Estimated by a model fitted to DFT

compound & functional & remark & work of separation [J/m²] \\
\hline
YGe(001)/SrF$_{2}$(110) & ML-predicted r²SCAN+rVV10 & this method failed a lab check: work of separation & 1 \\
YIr$_{2}$(110)/Ca$_{2}$PI(0001) & ML-predicted r²SCAN+rVV10 & this method failed a lab check: work of separation & 0.7 \\
SrF$_{2}$(111)–TiAl(101) interface & ML-predicted r²SCAN+rVV10 & this method failed a lab check: a work of adhesion's change between two substrates & 0.5 \\
RbI(110)/ferroelectric orthorhombic ZrO$_{2}$(110) & ML-predicted r²SCAN+rVV10 & - & 0.7 \\
Hf$_{2}$S(0001)/Al$_{4}$C$_{3}$(0001) & ML-predicted r²SCAN+rVV10 & this method failed a lab check: work of separation & 3.1 \\
Fd-3m HfMo2(110) on P-4m2 Ga2AsP(100) [zincblende (110)] & ML-predicted r²SCAN+rVV10 & this method failed a lab check: work of separation & 3.5 \\
I4/mcm CuAl2(101) on Fm-3m NiO(100) & ML-predicted r²SCAN+rVV10 & this method failed a lab check: work of separation & 1.2 \\
PtGe$_{2}$(101)/PbSe(100) & ML-predicted r²SCAN+rVV10 & this method failed a lab check: work of separation & 1.3 \\
Pt$_{2}$Si(100)/LaRu$_{2}$(100) & ML-predicted r²SCAN+rVV10 & - & 3.2 \\
YOF(0001)/K$_{3}$P(10$\bar{1}$0) & ML-predicted r²SCAN+rVV10 & - & 0.3 \\
Sc-terminated ScB$_{2}$(0001)–Co(0001) interface & ML-predicted r²SCAN+rVV10 & this method has passed no lab check, and failed one on pairs that react & 4 \\
SrF$_{2}$(110)/LiTa$_{3}$O$_{8}$(110) & ML-predicted r²SCAN+rVV10 & - & 0.3 \\